amorphous Si63Ni19Ge18 oxide by ML-r²SCAN+rVV10 (remark: a learned potential made the glass) => Young's modulus 62 GPa
amorphous In11Se79Si10 by ML-r²SCAN+rVV10 (remark: a learned potential made the glass) => formation energy relative to the pure elements -0.22 eV atom⁻¹